| Crystal | Method | Remark | Result |
|---|---|---|---|
| amorphous Mg$_{0.92}$Nb$_{0.08}$O$_{0.448}$N$_{0.448}$ | ML-r2SCAN | a learned potential made the glass | DC dielectric constant 12.7 |
| MgS0.3125Se0.6875/Hg0.4375Mg0.5625Se on Hg0.4375Mg0.5625Se(001) | ML-HSE06+SOC | this method failed a lab check | electron barrier from MgS$_{0.3125}$Se$_{0.6875}$ into Hg$_{0.4375}$Mg$_{0.5625}$Se -1.27 eV |